ML estimates for possibly hypothetical materials (not calculations)

amorphous Zr49Bi24Te15Hf12 oxide was studied in ML-r2SCAN with HSE06's shift (remark: a learned potential made the glass; this method failed a lab check), where its predicted Tauc gap energy ET equals 3.88 eV.

amorphous P48In17Te20Se15 was studied in ML-r2SCAN with HSE06's shift (remark: a learned potential made the glass; this method failed a lab check), where its predicted Tauc gap energy ET equals 0.98 eV.

Within ML-r2SCAN with HSE06's shift, amorphous HfNbSiZrOx (Hf:Nb:Si:Zr = 57:31:7:5) (remark: a learned potential made the glass; this method failed a lab check) is found to have a predicted Tauc gap energy ET of 4.40 eV.

amorphous Bi–Sb–S (9 at.% Bi, 56 at.% Sb and 35 at.% S) was studied in ML-r2SCAN with HSE06's shift (remark: a learned potential made the glass; this method failed a lab check), where its predicted Tauc gap energy ET equals 0.50 eV.

Within ML-r2SCAN with HSE06's shift, amorphous LaAlSiOx (La:Al:Si = 42:39:19) (remark: a learned potential made the glass; this method failed a lab check) is found to have a predicted Tauc gap energy ET of 6.02 eV.

amorphous Zr-Al-O-N (cation ratio Zr:Al = 68:32, N/(N+O) = 0.14) was studied in ML-r2SCAN with HSE06's shift (remark: a learned potential made the glass; this method failed a lab check), where its predicted Tauc gap energy ET equals 4.04 eV.

Within ML-r2SCAN with HSE06's shift, amorphous Se36Ga34S30 (remark: a learned potential made the glass; this method failed a lab check) is found to have a predicted Tauc gap energy ET of 2.04 eV.

Within ML-r2SCAN with HSE06's shift, amorphous AlTaHfOx (Al:Ta:Hf = 72:22:6) (remark: a learned potential made the glass; this method failed a lab check) is found to have a predicted Tauc gap energy ET of 5.06 eV.

Within ML-r2SCAN with HSE06's shift, amorphous SiTaSrAlOx (Si:Ta:Sr:Al = 45:28:14:13) (remark: a learned potential made the glass; this method failed a lab check) is found to have a predicted Tauc gap energy ET of 5.27 eV.

Within ML-r2SCAN with HSE06's shift, amorphous Lu77Ir23 oxide (remark: a learned potential made the glass; this method failed a lab check) is found to have a predicted Tauc gap energy ET of 3.80 eV.

amorphous Sb–Te–S (40 at.% Sb, 25 at.% Te and 35 at.% S) was studied in ML-r2SCAN with HSE06's shift (remark: a learned potential made the glass; this method failed a lab check), where its predicted Tauc gap energy ET equals 1.06 eV.

Within ML-r2SCAN with HSE06's shift, amorphous La–As–Te (16 at.% La, 57 at.% As and 27 at.% Te) (remark: a learned potential made the glass; this method failed a lab check) is found to have a predicted Tauc gap energy ET of 0.99 eV.

amorphous Ta-Si-Zr-O-N (cation ratio Ta:Si:Zr = 50:31:19, N/(N+O) = 0.09) was studied in ML-r2SCAN with HSE06's shift (remark: a learned potential made the glass; this method failed a lab check), where its predicted Tauc gap energy ET equals 4.30 eV.

amorphous In–As–Te (17 at.% In, 52 at.% As and 31 at.% Te) was studied in ML-r2SCAN with HSE06's shift (remark: a learned potential made the glass; this method failed a lab check), where its predicted Tauc gap energy ET equals 0.68 eV.

amorphous Si66Mg28B6 oxynitride with 25% N was studied in ML-r2SCAN with HSE06's shift (remark: a learned potential made the glass; this method failed a lab check), where its predicted Tauc gap energy ET equals 5.54 eV.

Within ML-r2SCAN with HSE06's shift, amorphous tantalum hafnium oxide (Hf/(Ta+Hf) = 0.12) (remark: a learned potential made the glass; this method failed a lab check) is found to have a predicted Tauc gap energy ET of 4.69 eV.